(121)-oriented ScVMo surface in Imma, no. 74; ML-r²SCAN; WF: 3.61 eV
(001)-oriented Zr6SnSi2 surface in P4/ncc, no. 130; ML-r²SCAN; WF: 4.11 eV